Machine-learning estimates, not calculations

At the surrogate r2SCAN+rVV10 level, LiF(100) on a LaLuO₃(100) substrate shows a separation work of 0.7 J/m^2. At the surrogate r2SCAN+rVV10 level, ErMg(111) on a Ni₃N(0001) substrate shows a separation work of 3.9 J/m^2. According to surrogate r2SCAN+rVV10, P63/mmc Co(10-11) on I4/mmm La2O2Te(103) (remark: this method failed a lab check: work of separation) has a separation work of 1.5 J/m^2. At the surrogate r2SCAN+rVV10 level, PaIr₃(110) on a CaZrO₃(001) substrate (remark: this method failed a lab check: work of separation) shows a separation work of 2.4 J/m^2. At the surrogate r2SCAN+rVV10 level, I4/mmm NbPd3(001) on I-42d CuGaS2(110) (remark: this method failed a lab check: work of separation) shows a separation work of 2.3 J/m^2. At the surrogate r2SCAN+rVV10 level, Mo₃Ge(110) on a cubic C(110) substrate (remark: this method failed a lab check: work of separation) shows a separation work of 5 J/m^2. According to surrogate r2SCAN+rVV10, Nb₃Au(100) on an Ag₂F(10-10) substrate has a separation work of 3.2 J/m^2. At the surrogate r2SCAN+rVV10 level, the Al-ended LiAlO₂(101) (γ-LiAlO2 type)–AgMg(110) interface (remark: this method failed a lab check: a work of adhesion's change between two substrates) shows an ideal work of separation (W_sep) of 1.6 J/m^2. According to surrogate r2SCAN+rVV10, P2/c InNbO4(110) on R-3 MnTiO3(10-14) has a separation work of 1.8 J/m^2. According to surrogate r2SCAN+rVV10, Pm-3n Mo3Ge(100) on Pm-3n V3Ge(110) has a separation work of 5.4 J/m^2. According to surrogate r2SCAN+rVV10, P42/mnm MnF2(110) on Fm-3m NaCl(110) has a separation work of 0.5 J/m^2. According to surrogate r2SCAN+rVV10, Na₄OI₂(001) on a BaNiF₆(10-10) substrate has a separation work of 0.5 J/m^2.